Estimated by a model fitted to DFT

- monoclinic HfO2, pair made of Br incorporated on the O sublattice and H in an interstitial position (Br(O)–H(i)): ML-estimated HSE (remark: shallow levels aren't counted) E(4+/2+) - E_VBM 0.55 eV